Surrogate-model predictions

Crystal & Symmetry & System & Functional & Association energy (Mg_Hf^2- + O_i^2- ⇌ (Mg_Hf–O_i)^4-, positive = bound) [eV] \\
\hline
hafnia & Pca21 & magnesium dopant on a hafnium site next to an oxygen self-interstitial (Mg_Hf–O_i) & ML-HSE06 & -0.19 \\